Machine-learning estimates, not calculations

* alpha-Al2O3 in R-3c, Ga on Al's site next to In on Al's site: estimated HSE06 complex binding energy (positive = bound) for E_F at the CBM -0.44 eV
* monoclinic zirconium oxide, Feᵢ–I_O complex: estimated HSE06 complex binding energy (positive = bound) for I_O⁺¹ + Feᵢ⁺¹ -> (I_O-Feᵢ)⁺² 0.04 eV
* sinoite (disilicon dinitride oxide), Hf_Si–Be_Si complex: ML-predicted HSE06 complex binding energy (positive = bound) for Be_Si⁰ + Hf_Si⁰ -> (Be_Si-Hf_Si)⁰ 0.81 eV
* zinc-blende boron nitride, Si_B–Lu_B complex: ML-HSE06 complex binding energy (positive = bound) for Lu_B⁰ + Si_B⁺¹ -> (Lu_B-Si_B)⁺¹ -0.01 eV